Values estimated by a neural network for materials that may not exist (not simulated directly)

formula, space group, functional, remark, result
(In2O3)0.437(Al2O3)0.244(ZrO2)0.319 glass, -, ML-r2SCAN, a learned potential made the glass, static dielectric constant 15.4
Ge4Ni2Zr3, #12, ML-r2SCAN, -, Drude plasma frequency 2.64 eV